Machine-learning estimates, not calculations

crystal; theory; remark; work of separation [J/m²]
hexagonal V₂AlC (0001)/cubic TmAu (111) junction; estimated r2SCAN+rVV10; -; 3.26
CaCu5-type YCo₅ (112̄1)/rhombohedral LaCuO₂ (112̄0) junction; estimated r2SCAN+rVV10; this method failed a lab check: work of separation; 1.65
C2/m TaSb2(20-1) on Pmmm KAuO2(011); estimated r2SCAN+rVV10; this method failed a lab check: work of separation; 0.64
I4/mmm TiGa3(112) on P6/mmm VB2(10-12); estimated r2SCAN+rVV10; -; 3.54
hexagonal Pt₂B (0001)/hexagonal Mo₂GaC (0001) junction; estimated r2SCAN+rVV10; -; 5.5
rhombohedral CdCl₂ (0001)/cubic K₂PdCl₆ (110) junction; estimated r2SCAN+rVV10; -; 0.13
tetragonal Cs₂HgO₂ (001)/kesterite-type Cu₂ZnGeTe₄ (001) junction; estimated r2SCAN+rVV10; -; 0.45
hexagonal Hf₂S (101̄2)/tetragonal NbP (001) junction; estimated r2SCAN+rVV10; -; 4.52
P-6m2 LiPd(0001) on Fm-3m Ag(110); estimated r2SCAN+rVV10; -; 2.13
monoclinic CuAl (001)/orthorhombic SiSe₂ (110) junction; estimated r2SCAN+rVV10; this method failed a lab check: work of separation; 0.67
bct In (110)/tetragonal Ti₅Se₄ (110) junction; estimated r2SCAN+rVV10; -; 0.99
cubic Co₂MnSi (110)/rhombohedral AgInO₂ (011̄2) junction; estimated r2SCAN+rVV10; this method failed a lab check: work of separation; 1.69
monoclinic TaAs₂ (201̄)/monoclinic La₂Si₂O₇ (001) junction; estimated r2SCAN+rVV10; this method failed a lab check: work of separation; 0.73
cubic TaN (100)/skutterudite IrAs₃ (100) junction; estimated r2SCAN+rVV10; this method failed a lab check: work of separation; 1.73
tetragonal CrO₂ (101)/rhombohedral Bi (0001) junction; estimated r2SCAN+rVV10; -; 0.81
cubic CoSi₂ (111)/α-Li₃N (112̄0) junction; estimated r2SCAN+rVV10; this method failed a lab check: work of separation; 2.93
hexagonal BN (0001)/yellow TlI (001) junction; estimated r2SCAN+rVV10; -; 0.27
orthorhombic HfSi (110)/polar orthorhombic ZrO₂ (100) junction; estimated r2SCAN+rVV10; this method failed a lab check: work of separation; 1.54
hexagonal close-packed Os (101̄1)/corundum-type Cr₂O₃ (101̄1) junction; estimated r2SCAN+rVV10; this method failed a lab check: work of separation; 2.5
C49 ZrSi₂ (001)/rhombohedral MoB₂ (101̄1) junction; estimated r2SCAN+rVV10; -; 3.74
Fm-3m ZrB12(100) on P-31m BaSb2O6(10-12); estimated r2SCAN+rVV10; this method failed a lab check: work of separation; 2.17
P63/mmc Sm(0001) on P63/mmc Hf(0001); estimated r2SCAN+rVV10; -; 2.86
cubic TaIr₃ (100)/pyrite-type PdAs₂ (100) junction; estimated r2SCAN+rVV10; -; 3.33
I4/mmm WSi2(110) on Fm-3m ScSe(100); estimated r2SCAN+rVV10; -; 1.94